Learned estimates of DFT results for known or invented materials (not simulated directly):

With ML-HSE06, we obtain for amorphous gallium-antimony-tellurium (33 at.% Ga, 20 at.% Sb and 47 at.% Te) (remark: a learned potential made the glass) a predicted gap without tail states of 1.60 eV.
With ML-HSE06, we obtain for amorphous germanium-silicon-arsenic-selenium (21 at.% Ge, 18 at.% Si, 9 at.% As and 52 at.% Se) (remark: a learned potential made the glass) a predicted gap without tail states of 2.19 eV.
With ML-HSE06, we obtain for a-Si24.3Mg16.2O48.8N10.7 (remark: a learned potential made the glass) a predicted gap with tail states of 4.50 eV.
With ML-HSE06, we obtain for amorphous gallium-germanium-selenium-sulfur (18 at.% Ga, 31 at.% Ge, 14 at.% Se and 37 at.% S) (remark: a learned potential made the glass) a predicted gap without tail states of 2.18 eV.